formula & functional & remark & E$_F$ − E$_v$ at the interface [eV] \\
\hline
P63mc MoN(10-10) on P41212 MgAs4(100) & ML-r2SCAN+rVV10 with HSE06 band edges & this method failed a lab check & 0.6 \\